Estimated by a model fitted to DFT

| compound | symmetry | system | functional | result |
|---|---|---|---|---|
| cubic BAs | F-43m | Zr on B's site next to Zr on B's site | ML-predicted HSE | binding energy (positive if they attract) (Zr_B(+1) + Zr_B(+1) → Zr_B–Zr_B(+2)) -0.33 eV |
| MgO | Fm-3m | complex of niobium replacing magnesium and the oxygen vacancy | ML-estimated HSE | binding energy (positive if they attract) (Nb_Mg(+3) + v_O(+1) → Nb_Mg–v_O(+4)) -1.42 eV |
| zinc-blende GaAs | F-43m | Sb on Ga's site next to a vacancy of As | ML-estimated HSE | binding energy (positive if they attract) (between neutral defects) 2.58 eV |
| alpha-SnO | P4/nmm | Al on Sn's site next to Cd on Sn's site | ML-estimated HSE | binding energy (positive if they attract) (Fermi level at the valence band's top) 0.16 eV |
| cubic In2O3 | - | complex of yttrium replacing indium and zirconium replacing indium | ML-estimated HSE | binding energy (positive if they attract) (between neutral defects) 0.07 eV |
| cubic Y2O3 | - | complex of a beryllium interstitial defect and a carbon interstitial defect | surrogate HSE | binding energy (positive if they attract) (between neutral defects) 3.75 eV |
| wurtzite GaN | P63mc | Na on Ga's site next to Zn on Ga's site | ML-estimated HSE | binding energy (positive if they attract) (Fermi level at the conduction band's bottom) -0.97 eV |
| wurtzite AlN | - | complex of arsenic replacing nitrogen and lithium replacing aluminum | ML-predicted HSE | binding energy (positive if they attract) (As_N(0) + Li_Al(-2) → As_N–Li_Al(-2)) 0.43 eV |
| 4H-SiC | P6_3mc | complex of beryllium replacing silicon and vanadium replacing silicon | surrogate HSE | binding energy (positive if they attract) (Be_Si(-2) + vanadium_Si(0) → Be_Si–vanadium_Si(-2)) 0.31 eV |
| zinc blende GaP | - | complex of carbon replacing gallium and a copper interstitial defect | ML-estimated HSE | binding energy (positive if they attract) (C_Ga(-1) + Cu_i(0) → C_Ga–Cu_i(-1)) 1.62 eV |
| theta-Al2O3 | C2/m | Hf on Al's site next to Sr on Al's site | ML-estimated HSE | binding energy (positive if they attract) (Hf_Al(+1) + Sr_Al(+1) → Hf_Al–Sr_Al(+2)) -0.06 eV |
| rutile GeO2 | P42/mnm | Sc on Ge's site next to a vacancy of O | ML-HSE | binding energy (positive if they attract) (between neutral defects) 2.83 eV |